| Crystal | Symmetry | Theory | ε″ (interband, 2 eV) |
|---|---|---|---|
| Hf2Cu4Ni3Rh | P2/m | ML-r2SCAN meta-GGA | 24 |
| YZrC2 | P63/mmc | ML-r2SCAN meta-GGA | 10 |
| Sc5CoPt2 | Pbam | ML-r2SCAN meta-GGA | 18 |
| Ti3SnN2 | Cmcm | ML-r2SCAN meta-GGA | 18 |
| Y3SiZn3Ge2 | P-62m | ML-r2SCAN meta-GGA | 21 |
| CaSc2Rh | Cmcm | ML-r2SCAN meta-GGA | 12 |
| Y17Mg14Zr7Ag31Ru | P4/mmm | ML-r2SCAN meta-GGA | 12 |
| LiPt2 | P-3m1 | ML-r2SCAN meta-GGA | 14 |